1. YClSeS (P-6m2, hexagonal): ML-HSE electronic polarisability 13 Å³ per formula unit
2. CuZn2O3 (C2/c, monoclinic): ML-HSE electronic polarisability 8 Å³ per formula unit
3. Sr2Zn3Sb2O2 (I4/mmm, tetragonal): ML-r²SCAN electronic polarisability 30 Å³ per formula unit
4. Li3AlMo2O6(VO4)2 (P-1, triclinic): ML-HSE electronic polarisability 30 Å³ per formula unit
5. SrCo3(P2O7)2 (P21/c, monoclinic): ML-r2SCAN+U and HSE06 electronic polarisability 23 Å³ per formula unit
6. C6H7NS (Pc): ML-r2SCAN and r2SCAN+rVV10 electronic polarisability 15 Å³ per formula unit
7. Ba4Sr2La4Y2Nb3As15 (P1, triclinic): ML-HSE electronic polarisability 85 Å³ per formula unit
8. GdSc3O6 (C2): ML-HSE electronic polarisability 15 Å³ per formula unit